Estimates, from a fitted model

For each compound: ML-estimated fundamental gap [eV]; ML-estimated volume per atom V₀ [Å³]
indium erbium oxide (In1.92Er0.08O3) 3.5, 12.91
Rb2Ag2GeSe4 2.1, 28.8
Ho4Si2S2.91Mo0.09O7 3.1, 14.44
praseodymium strontium platinum oxide (Pr2SrPtO5) 2.8, 14.61
CuLa2Si2O8 3.1, 13.81
lanthanum yttrium iron oxide (LaYFe2O6) 2.0, 11.83
Ba5.7Sr0.3Al4B14O33 4.5, 12.36
cubic cesium rubidium bismuth chloride (Cs2RbBiCl6) (space group No. 225) 3.3, 36.2
aluminum indium nitride (Al0.13In0.87N) 1.4, 14.67
indium gallium copper sulfide (In1.57Ga0.43CuS3.5) 1.6, 21.2
La3Li3P5Sm 0.75, 21.6
Bi6K2S10Ta 1.0, 26.7
Cs2P2PdSe4.8S1.2 1.7, 30.8
GeSeO 3.0, 21.7
Bi1.94In0.06Te2Se 0.31, 32.1
potassium beryllium phosphide (KBe4P3) 1.8, 15.75
P5Tl3 0.8, 23.8
zinc cadmium phosphide (Zn1.36Cd1.64P2) 0.9, 20.5
hexagonal MoS0.52Se1.48 (space group No. 194) 1.6, 19.42
Tl3SbO3 2.1, 21.2
WSe1.96O0.04 1.6, 20.1
NbPb2Se2Cl0.8Br0.2O8 3.3, 16.55
Ba3F3BiS3 1.9, 24.0
HgGa4P4Te 1.3, 22.4